Approximate values: calculated results with some random noise added.

This section concerns Ge_Ga or Ge_In at the In₀.₂₅Ga₀.₇₅As/GaAs(001) interface (incorporated dose: 1.56x10^14 at/cm2), whose energy relative to the main interface site (in place of Ga, in the first atomic layer of GaAs) in approximate HSE06 hybrid DFT is 0.04 eV.
In the approximate r2SCAN meta-GGA description of boron occupying Ge or Si lattice sites at the interface of germanium on (111)-oriented silicon (incorporated dose: 1.95x10^14 at/cm2), the segregation energy (from the interior of Ge) is about 0.1 eV.
Modelling zinc on the tin site neighboring indium on the tin site in rutile tin dioxide (P4₂/mnm, no. 136) with approximate r2SCAN meta-GGA, one finds that the transition level above valence band (-2/-3) is about 1.44 eV.
Turning to interstitial hydrogen neighboring gallium on the silicon site in low quartz (silica), the approximate HSE06 hybrid DFT metastable transition level below conduction band (0/-1) amounts to 1.02 eV.
For reference, the approximate HSE06 + spin-orbit coupling shift of the electron barrier for a-Ti₀.₅₀Ge₀.₅₀/Ge contact sample 2 with interstitial B in the film (site 1, neighbors: 3 Ti, 5 Ge) is about -0.04 eV.
With exchange and correlation described by approximate r2SCAN meta-GGA, the solute-vacancy binding energy (positive if they attract) for vacancy-mediated titanium diffusion on the gold sublattice in gold (Au) is about 0.08 eV.
Here the electron barrier from the first layer into the second for the interface of β-Al₀.₅Ga₁.₅O₃ with β-Al₀.₇₅In₀.₂₅GaO₃, pseudomorphic on β-Al₀.₇₅In₀.₂₅GaO₃(2̄01) is given by approximate dielectric-dependent hybrid + spin-orbit coupling as 0.00 eV.
The approximate HSE06 hybrid DFT functional places the partition energy (inside Si0.5Ge0.5 less inside Si) for Cu as an interstitial at the interface of Si0.5Ge0.5 on Si(001) (1.69×10¹⁴ per cm²) (remark: another sort of site lies lower; the alloy is an ordered stand-in) at about 0.14 eV.
Property: transition level above valence band (+1/-1); system: interstitial oxygen neighboring interstitial hydrogen in zinc-blende Si₀.₅Ge₀.₅ (ordered alloy); approximate HSE06 hybrid DFT value: about 1.0 eV.
Result for monolayer SnS on Ti(10-11) (remark: the sheet didn't stay whole), approximate r2SCAN+rVV10 level, unrelaxed work of separation: 4.9 J/m².
The approximate HSE06 hybrid DFT data give the top of the highest hop in which the guest moves for vacancy-mediated tellurium diffusion on the silicon sublattice in 4H-silicon carbide (charge state -2) as 2.51 eV.
When a substitutional indium impurity at the amorphous-Ti₀.₅₀Si₀.₅₀-on-Si contact (sample 7, atomic plane 1, Si site 3, first shell of 4 Ti and 2 Si) is treated with approximate r2SCAN (VASP, relaxed), the segregation energy from the bulk is -1.58 eV.
The approximate HSE06 hybrid DFT functional places the binding energy (positive if they attract) (between neutral defects) for nitrogen on the oxygen site neighboring nitrogen on the oxygen site in hafnium oxide (HfO₂) (Pca2₁, no. 29) at about 1.69 eV.
Estimated lowest energy found relative to the nearest pair (charge 0, 4.19 Å apart) for Ca on Y's site next to F on O's site in cubic Y2O3 (Ia-3) (approximate r2SCAN meta-GGA): about 0.08 eV.
Next is Cmce BaSiN₂(010) grown on R3̄m KLaO₂(101̄4), where approximate r2SCAN+rVV10 with HSE06 band edges puts the valence offset (film less substrate) at about 2.39 eV.
For the transition level above valence band (+1/0) of germanium on the silicon site neighboring fluorine on the oxygen site in alpha-quartz silica (P3₂21, no. 154), approximate HSE06 hybrid DFT yields 3.9 eV.
Note that the approximate r2SCAN meta-GGA upper bound on the migration barrier (in all three dimensions) for diffusion of interstitial gallium in α-quartz germanium dioxide (charge state +1) (remark: The lowest form's or the saddle's largest moves, in the smaller cell and then in HSE06, add up to over 0.8 Å, so HSE06's value is less sure) is 2.53 eV.
Approximate r2SCAN+rVV10 unrelaxed work of separation for 1L PdSe₂ on a CuZn(110) electrode (remark: the sheet didn't stay whole): 2.07 J/m².
